BCu₃CNCl₂'s room-temperature ML-estimated band gap is 4.73 electron-volts.

Importantly, the ML-estimated energy gap of Er₂Ca₃TeO₅ is 3.68 electronvolts.

The ML-estimated bandgap characteristic of SnBe₂GeP₄ [I4̄] is 1.5 eV.

Does anyone have the ML-estimated fundamental gap of Si₀.₉₂Ge₀.₀₈O₂ handy?
It's 8.0 electron volts.

Bi₂SnGd₂O₈ possesses an ML-estimated band gap of 3.19 electron volts.

Cs₀.₁₅Tl₄.₈₅Te₃ has an ML-estimated band gap of 0.40 eV at room temperature.

The ML-estimated fundamental band gap of Ca₂.₉₄Ba₀.₀₆MoN₄ is close to 2.8 eV.

Fe₀.₁₈N₁.₈₂O₃'s room-temperature ML-estimated band gap is 2.05 eV.

The ML-estimated bandgap of NaBi(PO4)F is 3.9 eV at ambient temperature.

The ML-estimated band gap associated with NaTa₂P₀.₉₂Ba₀.₀₈Se₁₀ is 1.49 eV.

# room-temperature ML-estimated band gap E_g for BaNaAsO₄
value = '5.33 eV'

Eu2Ti2S2O5 is associated with an ML-estimated bandgap of 1.8 eV.